ML estimates for possibly hypothetical materials (not first-principles results)

Mn3Fe3Ga2 (space group Pmmm) by ML-DFT-r2SCAN => K/μ 1.98
La2Ni12P7 (space group P-6) by ML-DFT-r2SCAN => K/μ 2.42
GaAu₂Mn₂ (space group #127) by ML-DFT-r2SCAN => K/μ 3.54
CoSrTe₂O₈ (space group #119) by ML-r²SCAN+U => K/μ 2.77
Ba3Hf9Zr6Al6Ag2 (space group P3m1) by ML-DFT-r2SCAN => K/μ 1.79
orthorhombic perovskite CoDyO₃ by ML-r²SCAN+U => K/μ 1.94
Zn₄Au₂Ag₃ (space group #12) by ML-DFT-r2SCAN => K/μ 4.70
Zn₃FeBRh₄ (space group #164) by ML-DFT-r2SCAN => K/μ 2.28
YScPd4In2 (space group P4mm) by ML-DFT-r2SCAN => K/μ 3.21
RhPSe (space group Pmma) by ML-DFT-r2SCAN => K/μ 1.61
double perovskite UMgBa₂O₆ by ML-DFT-r2SCAN => K/μ 1.84
CoCu₇H₁₀C₆N₃O₄ (space group #2) by ML-r²SCAN+rVV10 => K/μ 2.51
Zr2SiGe (space group P-6m2) by ML-DFT-r2SCAN => K/μ 1.87
ZnCu₇ (space group #123) by ML-DFT-r2SCAN => K/μ 2.98
Ga₃Ba₅ (space group #65) by ML-DFT-r2SCAN => K/μ 1.94
Au₂Fe₂Zn₃Mg₅Ca₅Sr₃ (space group #187) by ML-DFT-r2SCAN => K/μ 2.47
SnPd₄Ca₂As₃ (space group #115) by ML-DFT-r2SCAN => K/μ 4.60
Ga₂Pt₂MgSc (space group #164) by ML-DFT-r2SCAN => K/μ 2.68
ZnMgY (space group #189) by ML-DFT-r2SCAN => K/μ 1.95
Mg2PdSi2 (space group P4/mbm) by ML-DFT-r2SCAN => K/μ 2.11
CuLaY (space group #163) by ML-DFT-r2SCAN => K/μ 2.36
CsPaF6 (space group I41) by ML-DFT-r2SCAN => K/μ 2.76
RuRh₃O₇ (space group #20) by ML-r²SCAN+U => K/μ 2.21
BaSrMgSn (space group P31c) by ML-DFT-r2SCAN => K/μ 1.47
Ti₄V₁₅O₂₄ (space group #164) by ML-r²SCAN+U => K/μ 2.22
PrPd₄Mg₂La (space group #166) by ML-DFT-r2SCAN => K/μ 3.30
CuY₈SbTe₄As₆ (space group #166) by ML-r²SCAN+rVV10 => K/μ 1.67
C22H16Cd2N6O8 (space group P-1) by ML-r²SCAN+rVV10 => K/μ 2.51
Cr9Cu3SnB6Mo6 (space group P-62m) by ML-DFT-r2SCAN => K/μ 1.60
C₂₀H₈F₁₂N₂O₈Ga₂ (space group #2) by ML-r²SCAN+rVV10 => K/μ 2.12
Ni3Zn2Si2 (space group R3m) by ML-DFT-r2SCAN => K/μ 2.85
Ga₂Ni₃Ge (space group #71) by ML-DFT-r2SCAN => K/μ 2.27